compound	space group	system	theory	remark	result
amorphous SiO$_{2}$–MgO (67 mol% SiO$_{2}$, 33 mol% MgO)	-	-	ML-r²SCAN+rVV10	a learned potential made the glass	Young's modulus (Y) 80 GPa
Na3 Np1 S4	P2/c	(10$\bar{1}$)-oriented surface	ML-r²SCAN+rVV10	-	ionization potential 5.1 eV
Fr6In3Ga3P8	P63/m	-	ML-r²SCAN+rVV10	-	predicted VBM–CBM gap 1.1 eV
Al with Be in solid solution (900 K)	-	-	ML-r2SCAN meta-GGA	-	Gibbs free energy of grain boundary segregation -0.4 eV
LuHf2O5I	P21/c	-	ML-HSE06 hybrid DFT	-	high-frequency dielectric constant ε$_{∞}$ 4.2
Ba3 Pd2	R$\bar{3}$	(0001)-oriented surface	ML-r2SCAN meta-GGA	-	surface energy 0.4 J m-2
As2 Au1 La1 Pt1	P4/mmm	(100)-oriented surface	ML-RPBE	-	N adsorption energy (RPBE) 0.7 eV
zirconium silicon sulfide/1L hafnium diselenide	-	-	ML-r²SCAN+rVV10	-	unrelaxed work of adhesion 0.3 J m-2